{"compound": "orthorhombic Na₅NI₂", "space_group": "Immm", "method": "ML-r2SCAN meta-GGA", "ZPVE [meV per atom]": 29.3}
{"compound": "tetragonal NbSi₃SbTeRh₅", "space_group": "I4/mcm", "method": "ML-r2SCAN meta-GGA", "elastic stiffness constant C13 [GPa]": 90}
{"compound": "BaCo", "space_group": "P63/mmc", "method": "ML-r²SCAN+rVV10", "longitudinal wave speed c_L [km/s]": 2.56}
{"compound": "monoclinic Ti₂Te₂S", "space_group": "P2₁/m", "method": "ML-r2SCAN meta-GGA", "smallest principal value of unscreened ħω_p [eV]": 0.82}
{"compound": "Na2FeBr4", "space_group": "Pnma", "method": "ML-r²SCAN+rVV10 and r²SCAN", "⟨ħω_LO⟩ [meV]": 21.8}
{"compound": "triclinic N₄H₈AsOPS₂", "space_group": "P1̄", "method": "ML-r²SCAN+rVV10", "predicted dE_g^dir/d ln V [eV]": 1.05}
{"compound": "orthorhombic ZnNb₂Ga", "space_group": "Ama2", "method": "ML-r2SCAN meta-GGA", "longitudinal wave speed c_L [km/s]": 5.61}
{"compound": "La3Ti2Mn3Ge5Sb2", "space_group": "P4/nmm", "method": "ML-r2SCAN meta-GGA", "position of the lowest plasmon resonance [eV]": 15.0}
{"compound": "tetragonal Rb₂PdBr₄Cl₂", "space_group": "I4/mmm", "method": "ML-r²SCAN+rVV10", "in-plane (ab) electron effective mass [m₀]": 0.41}
{"compound": "RuAl(110) on BaWO4(001) (scheelite structure)", "method": "ML-r²SCAN+rVV10", "remark": "this method failed a lab check", "Young–Dupré contact angle [deg]": 134}
{"compound": "monoclinic Cu(BF₄)F", "space_group": "C2/c", "method": "ML-HSE06 hybrid DFT", "electronic polarizability [Å³ per formula unit]": 5.05}
{"compound": "monoclinic Cs₅KBr₆", "space_group": "C2/m", "method": "ML-r²SCAN shifted to the HSE06 gap", "birefringence at 589 nm": 0.0010}